Estimated by a model fitted to DFT

monoclinic HfO2 (space group P21/c), nearest-neighbor pair of substitutional Nb on the Hf sublattice and Cd substituting for Hf
functional: ML-HSE06
fixed-charge binding energy for Cd_Hf(-2) + Nb_Hf(+1) → Cd_Hf–Nb_Hf(-1): 0.69 eV

cubic Y2O3 (space group Ia-3), Ti on Y's site next to a vacancy of O
functional: ML-predicted HSE06
pair binding energy (Ti_Y(0) + v_O(0) → Ti_Y–v_O(0)): 0.34 eV

wurtzite GaN, hafnium on the gallium site paired with interstitial oxygen
functional: ML-predicted HSE06
pair binding energy (Hf_Ga(+1) + O_i(0) → Hf_Ga–O_i(+1)): 0.6 eV

2H-MoS2, substitutional Ti on the Mo sublattice next to a F interstitial
functional: ML-predicted HSE06
Fermi-level-dependent binding energy at the valence band's top: 0.4 eV